Estimates for ideal, clean interfaces

We ran ML-r2SCAN+rVV10 on Fd-3m LuRh2(111)/Pm-3m LiTl(100) and found that its interfacial work of separation is 2.37 J/m2.
When Pm-3m FeCo(110)/Pnma P2O5(100) is calculated with ML-r2SCAN+rVV10 (remark: this method failed a lab check: work of separation), the interfacial work of separation is 0.55 J/m2.
When Fm-3m K2Te(110)/P-4m2 InGaAs2(100) [zincblende (110)] is calculated with ML-r2SCAN+rVV10, the interfacial work of separation is 0.58 J/m2.
We ran ML-r2SCAN+rVV10 on Ni(111) deposited on GaPO4(01−12) (remark: this method failed a lab check: a work of adhesion's change between two substrates) and found that its interfacial work of separation is 1.16 J/m2.
When C2/c Ta6S(100)/C2/c LuNbO4(010) is calculated with ML-r2SCAN+rVV10 (remark: this method failed a lab check: work of separation), the interfacial work of separation is 1.6 J/m2.
When Ta(110) deposited on SrMoO3(110) is calculated with ML-r2SCAN+rVV10 (remark: this method has passed no lab check, and failed one on pairs that react), the interfacial work of separation is 3.02 J/m2.
When Fm-3m Ni(111)/Fm-3m TaC(100) is calculated with ML-r2SCAN+rVV10, the interfacial work of separation is 3.19 J/m2.
We ran ML-r2SCAN+rVV10 on Pm-3m CoAl(110) on P4mm BaTiO3(100) (remark: this method failed a lab check: work of separation) and found that its interfacial work of separation is 2 J/m2.
We ran ML-r2SCAN+rVV10 on Hf(0001) deposited on Ca-ended CaSnO3(010) (remark: this method failed a lab check: a work of adhesion's change between two substrates) and found that its interfacial work of separation is 1.95 J/m2.
When Fm-3m LaS(100)/P63/mmc Ti2GaC(0001) is calculated with ML-r2SCAN+rVV10, the interfacial work of separation is 2.05 J/m2.
We ran ML-r2SCAN+rVV10 on P6222 TaGe2(10-11)/R-3c Fe2O3(01-12) (remark: this method failed a lab check: work of separation) and found that its interfacial work of separation is 1.64 J/m2.
We ran ML-r2SCAN+rVV10 on R-3m MgCN2(01-12)/F-43m BAs(100) and found that its interfacial work of separation is 0.26 J/m2.
When I4/mmm ZrH2(101)/P-3m1 PtSe2(0001) is calculated with ML-r2SCAN+rVV10, the interfacial work of separation is 0.94 J/m2.
We ran ML-r2SCAN+rVV10 on Fm-3m Pd(110)/C2/c ZnSiO3(110) (remark: this method failed a lab check: work of separation) and found that its interfacial work of separation is 1.24 J/m2.
When Fm-3m Pd(111)/P-43m Cu3TaS4(110) is calculated with ML-r2SCAN+rVV10 (remark: this method failed a lab check: work of separation), the interfacial work of separation is 1.37 J/m2.
We ran ML-r2SCAN+rVV10 on I4/mmm WSi2(110)/P63/mmc Zr2InN(0001) and found that its interfacial work of separation is 4.5 J/m2.